Crystal	Symmetry	Functional	Result
InGaSb$_{2}$(112) [P$\bar{4}$m2] [zincblende (110)] on a CsF(100) [Fm$\bar{3}$m] substrate, lattice match 2	-	ML-r2SCAN+rVV10 with HSE06 band edges	valence band lineup (InGaSb$_{2}$ measured from CsF) 3.66 eV
La$_{2}$BiNi$_{4}$Ge$_{3}$	P$\bar{4}$m2, no. 115	ML-r²SCAN	ω$_{p}$ 3.96 eV